junction between In0.1875Al0.8125As0.5P0.5 and In0.5Ga0.5As0.875P0.125 on GaAs(001)
functional: ML-HSE06 with spin–orbit coupling
remark: this method failed a lab check
conduction-band edge of the second layer above that of the first layer: -0.35 eV

In0.3125Ga0.6875As/Ge0.9375Sn0.0625 on In0.125Al0.875P(110)
functional: ML-HSE06 with spin–orbit coupling
remark: this method failed a lab check
conduction-band edge of the second layer above that of the first layer: -0.06 eV

junction between GaAs1−xSbx (x = 0.4375) and In0.375Al0.625As0.6875P0.3125 on Ge(001)
functional: ML-HSE06 with spin–orbit coupling
remark: this method failed a lab check
conduction-band edge of the second layer above that of the first layer: 0.06 eV

GaAs/In0.4375Al0.5625As0.375P0.625 on Ge0.9Sn0.1(001)
functional: ML-HSE06 with spin–orbit coupling
remark: this method failed a lab check
conduction-band edge of the second layer above that of the first layer: 0.30 eV